crystal; method; remark; density [g/cm³]
a-BTaLuOx (B:Ta:Lu = 69:24:7); ML-r2SCAN+rVV10; a learned potential made the glass; 4.28
a-HfSiAlOx (Hf:Si:Al = 47:27:26); ML-r2SCAN+rVV10; a learned potential made the glass; 6.05